ML estimates for real and hypothetical materials

According to ML-r2SCAN, tetragonal Mg5ZrAu4 [P4/mmm, no. 123] has a reflectivity at 550 nm of 76.7 %.
According to ML-r2SCAN+rVV10, La3PSe2 [Immm] has a reflectivity at 550 nm of 16.0 %.
According to ML-r2SCAN, hexagonal Y10AgPdAu2 [P63/mmc, no. 194] has a reflectivity at 550 nm of 55.3 %.
At the ML-r2SCAN level, monoclinic Hf4GeMg [C2/m, no. 12] shows a reflectivity at 550 nm of 52.6 %.
At the ML-r2SCAN level, tetragonal Mg2CrRh5B2 [P4/mbm, no. 127] shows a reflectivity at 550 nm of 54.0 %.
At the ML-r2SCAN level, orthorhombic Y3Pd4P4 [Immm, no. 71] shows a reflectivity at 550 nm of 41.1 %.
At the ML-r2SCAN level, tetragonal BaCoSi3 [I4mm, no. 107] shows a reflectivity at 550 nm of 47.2 %.
According to ML-r2SCAN, monoclinic ZnFe3Ni8Pt2 [C2/m, no. 12] has a reflectivity at 550 nm of 64.9 %.